Calculated results with some random noise added

polar orthorhombic HfO2, Sc on Hf's site next to Y on Hf's site; approximate HSE06 (remark: the host may rearrange around Sc_Hf–Y_Hf(0)); energy of the 0/-2 transition above the valence band top 1.09 eV